Approximate values: calculated results with some random noise added.

The value we adopt for the approximate HSE06 + spin-orbit coupling segregation energy from the bulk of B_Si in the film at the a-Ti0.50Si0.50/Si interface (sample 17, site 10, neighbors: 6 Ti, 1 Si) is -1.23 eV.
For Fddd Ag2SeO4(001) with a R-3m Ba3As2O8(0001) overlayer, the approximate r2SCAN+rVV10 with HSE06 band edges valence offset (film less substrate) is about -0.75 eV.
Result for a complex of a substitutional magnesium impurity at the aluminum site and a substitutional magnesium impurity at the aluminum site in aluminum nitride, approximate r²SCAN level, lowest energy found relative to the nearest pair (charge -2, 4.37 Å apart): -0.3 eV.
System: a complex of hydrogen at an interstitial site and an oxygen vacancy in corundum (aluminium oxide); functional: approximate HSE06; metastable transition level below conduction band (-2/-3): about 0.13 eV.
As for Mn migration by the vacancy mechanism in NiSi2 (Fm-3m, fluorite-type, on Ni's site, paired with a vacancy of Ni) (remark: The final single points moved r2SCAN's barrier by +0.35 eV, so it depends on the k-points, or on which electronic state a run finds; In r2SCAN the search met a form with two or more host atoms on other elements' sites, 1.5 eV under the path's top; The r2SCAN search in 96 sites also met a path whose top is at only about 3.0 eV), the migration barrier (in all three dimensions) with approximate r²SCAN comes out at 3.62 eV.
We report the approximate HSE06 migration barrier (in all three dimensions) for As_i migration in aluminium oxide (R-3c, corundum, q=-1) as 1.5 eV.
For He migration by the interstitial mechanism in TaC (Fm-3m, rock-salt), the migration barrier (in all three dimensions) at the approximate r²SCAN level of theory is about 1.03 eV.
At the approximate r²SCAN level, the segregation energy (from the interior of In0.5Al0.5As) for zinc incorporated on aluminum, gallium or indium sites at the interface between In0.5Al0.5As and the In0.5Ga0.5As(001) substrate (sheet concentration of 0.72×10¹⁴ atoms/cm²) is about -0.15 eV.
What does approximate r²SCAN give for the binding energy (positive if they attract) (Be_In(-1) + Se_P(+1) → Be_In–Se_P(0)) of a complex of a substitutional selenium impurity at the phosphorus site and a substitutional beryllium impurity at the indium site in indium(III) phosphide? 0.84 eV.
The approximate r2SCAN with HSE06 band edges data give the electron barrier for a ScNi2Ga contact to SiGe(110) (remark: this method failed its lab check) as 0.57 eV.
In approximate r2SCAN+rVV10, the work of separation associated with Fm-3m ThP(100) with an I4/mmm NbGa3(001) overlayer is 1.28 J/m².
In the case of the copper interstitial at the interface between In0.5Ga0.5P and the GaAs(001) substrate (sheet concentration of 0.78×10¹⁴ atoms/cm²), the segregation energy (from the interior of In0.5Ga0.5P) from approximate r²SCAN is about 0.0 eV.
With the approximate HSE06 functional, the binding energy (positive if they attract) (between neutral defects) for a complex of an oxygen vacancy and an oxygen vacancy in rutile stannic oxide (P4_2/mnm) works out to about 0.9 eV.
System: C_Ge or C_Si at the Ge/Si(111) interface (sheet concentration of 0.65×10¹⁴ atoms/cm²); functional: approximate r²SCAN; segregation energy (from the interior of Si): -0.01 eV.
